1. MgNiMnO₉P₂ in No. 62: ML-HSE06 hybrid DFT predicted direct band gap 2.84 eV
2. Ag₁₇Ni₁₀ in No. 216: ML-r2SCAN meta-GGA magnetic moment 0.100 μB/atom
3. Au₆PbNi₂Nb₂ in No. 123: ML-r2SCAN meta-GGA imaginary dielectric function ε_2 (interband only) at 0.75 eV 56
4. ULi₂Cs₃F₉ in No. 164: ML-r²SCAN+U shifted to the HSE06 gap Δn(λ → ∞) 0.0060
5. Cu2OF2 in Pa-3: ML-r2SCAN meta-GGA magnetisation μ_0M 0.010 T
6. Tl₄NaRbF₁₄ in No. 10: ML-r2SCAN meta-GGA m_h* along c 12.0 m0
7. In₂Rh₂Ir in No. 63: ML-r2SCAN meta-GGA largest local moment 0.338 μB
8. Ti₂Eu₅Sb₆ in No. 217: ML-r²SCAN+rVV10 spin polarization at the Fermi level 98 %
9. ScTa2AlCd6O14 in I-4: ML-HSE06 hybrid DFT optical anisotropy Δn 0.015
10. lithium hexafluorohafnate (Li₂HfF₆) in No. 162: ML-r²SCAN+rVV10 shifted to the HSE06 gap predicted absorption onset energy minus bandgap 0.116 eV
11. LaNiSiN in P4/nmm: ML-r2SCAN meta-GGA minimum plasma frequency 3.12 eV
12. GaMoGe in No. 43: ML-r2SCAN meta-GGA root-mean-square Fermi velocity 3.34 ×10⁵ m/s
13. SrAlGaO4 in P4122: ML-r²SCAN+rVV10 E_coh 5.76 eV per atom
14. Mo₂SnHf in No. 227: ML-r2SCAN meta-GGA reflectivity (450 nm) 54.6 %
15. Nb₁₂Ga₃BiO₃₆ in No. 8: ML-r2SCAN meta-GGA e⁻ polaron binding energy 291 meV
16. Mg8NiRh2 in C2/m: ML-r2SCAN meta-GGA resistivity–mean free path product (ρλ) 14.5 ×10⁻¹⁶ Ω m²